{"compound": "InHS", "space_group": "C2/m, No. 12", "method": "ML-r2SCAN+rVV10", "estimated electronic band gap [eV]": 2.22}
{"compound": "Zr6N7", "space_group": "Cmcm", "method": "ML-DFT-r2SCAN", "estimated electronic band gap [eV]": 0.00}
{"compound": "UNi2Tl2Te4", "space_group": "P3m1, No. 156", "method": "ML-r2SCAN+rVV10", "estimated electronic band gap [eV]": 0.00}
{"compound": "HfIr6InB", "space_group": "F-43m", "method": "ML-DFT-r2SCAN", "estimated electronic band gap [eV]": 0.00}
{"compound": "AgBaTe2", "space_group": "I4/mmm, No. 139", "method": "ML-r2SCAN+rVV10", "estimated electronic band gap [eV]": 0.00}
{"compound": "C12H21NO3S", "space_group": "P21, No. 4", "method": "ML-r2SCAN+rVV10", "estimated electronic band gap [eV]": 4.89}
{"compound": "K2Pd9Sn", "space_group": "I4/m, No. 87", "method": "ML-DFT-r2SCAN", "estimated electronic band gap [eV]": 0.00}
{"compound": "Hg8Li7NaRb16Br40", "space_group": "Cmc21, No. 36", "method": "ML-r2SCAN+rVV10", "estimated electronic band gap [eV]": 2.38}